Estimates, from a fitted model

# ML-estimated C44 [gigapascals]; ML-estimated formation enthalpy [eV/atom]
TaGeNi$_2$, 90, -0.40
FeAlPd2, 90, -0.55
Ti0.66Sn1.34, 39, -0.34
Be$_2$Cs$_3$Cl$_7$, 5.2, -2.11
ZrC$_{0.846}$Te$_{0.094}$ (Fm-3m, cubic), 140, -1.07
CaTlF$_3$, 22, -3.18
Mg0.99Mn0.01O2H2, 22, -1.92
InTa (Im-3m, cubic), 80, 0.03
IrCo$_3$ScTe, 62, -0.41
As$_{0.02}$Pb$_{0.97}$Bi$_{0.199}$Sb$_{1.791}$O$_4$, 21, -1.38
MoTm, 35, 0.01
Bi$_{0.87}$Rh$_{0.13}$F$_3$, 25, -2.29
BeCd3SiTe6, 22, -0.39
NdO6, 16, -1.18
MgRh2, 53, -0.26
MoC (molybdenum monocarbide) (P-6m2, hexagonal), 270, -0.21
BaPt2O5, 38, -1.33
Pb$_3$La$_7$, 23, -0.60
Cu2Pt, 67, -0.12
Al$_{0.8}$Co$_{6.32}$W$_{0.8272}$Rh$_{0.0528}$, 160, -0.10
Ge0.06Mg2Si0.94, 47, -0.23
Zr$_{0.94}$Ti$_{0.06}$SiO$_4$, 100, -3.49
Tl$_6$Hf$_3$NaF$_{19}$, 13, -3.04
Al$_{0.6}$Pt$_{3.4}$, 90, -0.40
WFe$_2$Ti$_2$Gd$_2$O$_{13}$, 67, -2.84
In$_{0.94}$Ni$_{0.06}$, 14, -0.05
Mn2.9Ti0.1O4, 63, -2.09
TaTiCr, 58, -0.06
CuCo$_2$Se$_4$, 30, -0.38
Ag$_{12}$Ba$_5$Si$_3$O$_{17}$, 27, -1.71
PdRh$_2$Fe, 120, -0.10
TiVYb, 25, 0.02